rhombohedral Ni2AuMg4 (R-3m) by ML-PBEsol+SOC => intrinsic resistivity at 300 K 9 micro-ohm cm
monoclinic Ba18Sr3MnGa2Br48 (P21/c) by ML-DFT-r2SCAN => modulus of rigidity 10 GPa